Machine-learning estimates, not calculations

| crystal | space group | case | theory | association energy for Fermi level in the middle of the gap (positive if bound) [eV] |
|---|---|---|---|---|
| monoclinic HfO2 | P21/c | Mn on Hf's site next to Zr on Hf's site | ML-predicted HSE | 0.06 |
| 3C-carborundum | - | chlorine-carbon pair (Cl_C–C_Si) | ML-predicted HSE | 1.85 |